Estimates for ideal, clean interfaces

## Nb(100) (Im-3m) grown on Nb5Te4(110) (I4/m)
ML-predicted r²SCAN+rVV10 results
ideal work of separation: 2.1 J/m2

## Pm-3m FeNi3(100) on P4/nmm LaOCl(001)
ML-predicted r²SCAN+rVV10 results
remark: this method failed a lab check: work of separation
ideal work of separation: 0.82 J/m2

## C-terminated Ti3AlC(001) covered by Be(0001)
ML-predicted r²SCAN+rVV10 results
remark: this method has passed no lab check, and failed one on pairs that react
ideal work of separation: 2.99 J/m2

## Nb4N5(001) (I4/m) grown on Ni5Ge3(110) (C2)
ML-predicted r²SCAN+rVV10 results
ideal work of separation: 2.24 J/m2

## MgWO4(−111) covered by Co(0001)
ML-predicted r²SCAN+rVV10 results
remark: this method failed a lab check: a work of adhesion's change between two substrates
ideal work of separation: 1.01 J/m2

## Mo5Ge3(100) (I4/mcm) grown on Nb(100) (Im-3m)
ML-predicted r²SCAN+rVV10 results
ideal work of separation: 3.36 J/m2

## Pt3Si(110) (C2/m) grown on PaAs2(001) (P4/nmm)
ML-predicted r²SCAN+rVV10 results
ideal work of separation: 2.4 J/m2

## Pnma Pt2Ge3(100) on I-42d AgGaTe2(101)
ML-predicted r²SCAN+rVV10 results
remark: this method failed a lab check: work of separation
ideal work of separation: 1.43 J/m2

## Pd2Si(10-10) (P-62m) grown on Co(111) (Fm-3m)
ML-predicted r²SCAN+rVV10 results
ideal work of separation: 3.4 J/m2

## Zr2Se(110) (Pnnm) grown on HoTl(110) (Pm-3m)
ML-predicted r²SCAN+rVV10 results
ideal work of separation: 2.29 J/m2

## ThOS(001) (P4/nmm) grown on InS(100) (Pnnm)
ML-predicted r²SCAN+rVV10 results
ideal work of separation: 0.45 J/m2

## Ru4Si3(001) (Pnma) grown on Cu3Al(001) (Pmmn)
ML-predicted r²SCAN+rVV10 results
ideal work of separation: 4.07 J/m2

## ThP(100) (Fm-3m) grown on Ba3MgNb2O9(10-12) (P-3m1)
ML-predicted r²SCAN+rVV10 results
remark: this method failed a lab check: work of separation
ideal work of separation: 1.27 J/m2

## TaO2(100) (P42/mnm) grown on ZnSnSb2(110) (I-42d)
ML-predicted r²SCAN+rVV10 results
remark: this method failed a lab check: work of separation
ideal work of separation: 0.57 J/m2

## NbAs2(10-1) (C2/m) grown on AgInSe2(101) (I-42d)
ML-predicted r²SCAN+rVV10 results
remark: this method failed a lab check: work of separation
ideal work of separation: 0.63 J/m2

## Ti2O(01-11) (P-3m1) grown on BeAl2O4(100) (Pnma)
ML-predicted r²SCAN+rVV10 results
remark: this method failed a lab check: work of separation
ideal work of separation: 2.3 J/m2